# ML estimates for real and hypothetical materials

compound & space group & system & method & remark & result \\
\hline
V$_2$MgCu$_2$O$_8$ & #2 & - & ML-r2SCAN+U & without LO-TO splitting & highest Γ-point phonon frequency 933 cm-1 \\
Sc$_2$SrS$_4$ & #62 & substitutional Sm on the Sr site (SmSr) & ML-DFT-HSE06 & further charges may be stable; 4f levels left out & E(+1/0) - E$_{VBM}$ 2.34 eV \\
Os$_3$SeS$_5$ & #31 & - & ML-DFT-r2SCAN & - & predicted band gap 0.15 eV \\
BaF$_2$(111)/Tm$_2$O$_2$S(0001) heterostructure, coincidence cell 2 & - & - & ML-r2SCAN+rVV10 with HSE06 band edges & 4f levels left out & ΔE$_v$ (film relative to the substrate) -4.27 eV \\
Re2P on ZnS(110) & - & - & ML-DFT-r2SCAN & - & specific interface energy γ$_i$ 1.64 J m-2 \\
TlZn$_3$CoRhO$_6$ & Pnma, #62 & - & ML-DFT-r2SCAN & - & predicted band gap 0.50 eV \\
HfSe$_2$ monolayer/Ti$_2$CCl$_2$ & - & - & ML-r2SCAN+rVV10 & - & unrelaxed work of separation W$_{sep}$ 0.24 J m-2 \\
NiMgGeO$_4$ & #74 & at T = 300 K & ML-r2SCAN+U & - & phonon thermal conductivity of the isotopically pure crystal 35 W/(m·K) \\
CuPdCo(0 0 1) & #129 & - & ML-DFT-r2SCAN & - & work function Φ 4.76 eV \\
Na5CoSb2MoS11 & Cc & - & ML-DFT-HSE06 & - & predicted band gap 1.92 eV \\
Li2BaGeO4 & I-42m & - & ML-DFT-HSE06 & - & ΔE$_f$ -2.26 eV per atom \\
TiAl$_6$HgNa$_8$S$_{16}$ & #10 & - & ML-DFT-HSE06 & - & predicted band gap 1.77 eV \\